Surrogate-model predictions for known or invented materials:

Task: estimate the ML-DFT (r2SCAN) result for the (100) facet of NiBe2 (space group Fd-3m).
Answer: electron work function 4.7 eV

Q: What does ML-r²SCAN+rVV10 with HSE06 band edges give for HfSe2 monolayer on a Co(10-10) electrode (remark: this method failed a lab check)?
A: The Schottky barrier to the conduction band is 0.2 eV.

Task: estimate the ML-r²SCAN+rVV10 with HSE06 band edges result for a film of Ru(0001) on shcherbinaite-structured V2O5(001).
Answer: Schottky barrier to the conduction band 0.5 eV

Task: estimate the ML-DFT (r2SCAN) result for a film of In3Hf on ZrO2, with 4.5 interfacial O atoms per nm² (remark: a learned potential made the glass).
Answer: work of separation with slabs frozen at the interface geometry 3.1 J/m^2

Task: estimate the ML-DFT (r2SCAN) result for melt-quenched amorphous La41Ba5.6O26.2N27.3 (remark: a learned potential made the glass).
Answer: DC dielectric constant 27

Q: What does ML-r²SCAN+rVV10 give for C7H7WO2Te (space group P2_1/c)?
A: The conduction-band effective mass is 4 mₑ.

Task: estimate the ML-r²SCAN with HSE06 band edges result for a Nb3Au contact to AlGaN2(000-1) (remark: this method failed a lab check).
Answer: Schottky barrier to the conduction band 1.8 eV

Q: What does ML-DFT (r2SCAN) give for RbZr3Te2 (space group P4/nmm)?
A: The rigidity modulus is 22 GPa.